- C4A3$ (#217): ML-r²SCAN shifted to the HSE06 gap onset of direct absorption at 10 per μm 7.85 eV
- Ta3SBr6Cl (P3m1): ML-r²SCAN+rVV10 shifted to the HSE06 gap onset of direct absorption at 10 per μm 1.83 eV
- yttrium tantalate (#15): ML-r²SCAN shifted to the HSE06 gap onset of direct absorption at 10 per μm 6.33 eV
- Sc2Hf2O7 (scandium hafnium oxide) (#12): ML-r²SCAN shifted to the HSE06 gap onset of direct absorption at 10 per μm 6.64 eV
- Nb3SeBr6Cl (#156): ML-r²SCAN+rVV10 shifted to the HSE06 gap onset of direct absorption at 10 per μm 1.77 eV
- Tl3Na3FeCl8 (C2/m): ML-r²SCAN+U+rVV10 shifted to the HSE06 gap onset of direct absorption at 10 per μm 5.13 eV
- KDy3Ti2O9 (potassium dysprosium titanium oxide) (#164): ML-r²SCAN shifted to the HSE06 gap onset of direct absorption at 10 per μm 5.21 eV
- NaRbTcBr6 (P-31c): ML-r²SCAN+rVV10 shifted to the HSE06 gap onset of direct absorption at 10 per μm 3.01 eV